# Values estimated by a neural network for possibly hypothetical materials (not simulated directly)

At the ML-HSE06 level, BaAl2Cl8 (P2/c) shows a predicted VBM–CBM gap of 6.87 eV. At the ML-r²SCAN level, Sm2GeO5 (C2/c) (at 300 K) shows a phonon thermal conductivity of the isotopically pure crystal of 2.45 W/mK. According to ML-HSE06 with spin-orbit coupling, La2Ti7N4O11 (P-1) has a predicted VBM–CBM gap of 2.88 eV. At the ML-r2SCAN+rVV10 with HSE06 band edges level, a CaZrO3 (010) [Pnma]/GeO2 (110) [P42/mnm] heterostructure shows a valence band lineup (CaZrO3 measured from GeO2) of 0.18 eV. At the ML-DD-RSH-CAM with spin-orbit coupling level, AlOF (I41md) shows a predicted VBM–CBM gap of 10.23 eV. According to ML-r2SCAN+rVV10 with HSE06 band edges, a NdN (100) [Fm-3m]/CaSe (100) [Fm-3m] heterostructure (remark: 4f levels left out) has a valence band lineup (NdN measured from CaSe) of 0.97 eV. At the ML-r²SCAN level, Sr3Sn2GeO9 (C2/c) shows an ε(0) of 20.6. At the ML-r2SCAN with HSE06 band edges level, Sc vacancy in ScAlN2 (Pmc21) (in the growth that favours it most) (remark: further charges may be stable) shows an energy of defect formation with the Fermi level at the gap centre of 5.13 eV. According to ML-r2SCAN+rVV10 with HSE06 band edges, In (101)/AlF3 (10−10) has an n-type Schottky barrier height of 1.68 eV. According to ML-r2SCAN+rVV10, InGaTeSe (P63mc) has a B0 of 26.7 GPa. According to ML-r²SCAN, the (1 1 1) face of Cs2UO4 (I4/mmm) (from the bulk band edges) has an ionization energy of 4.15 eV. At the ML-r²SCAN level, Rb2KGa3F12 (P-1) shows an electron effective mass of 0.58 m_e.